Estimates for ideal, clean interfaces

Calculations on calcium fluoride (110) (Fm-3m) covered by sodium magnesium fluoride (001) (Pnma) with ML-estimated r²SCAN+rVV10 yield a work of separation of 0.77 J/m².
Calculations on lutetium monosulfide (100) (Fm-3m) covered by ditantalum boride (101) (I4/mcm) with ML-estimated r²SCAN+rVV10 yield a work of separation of 2.91 J/m².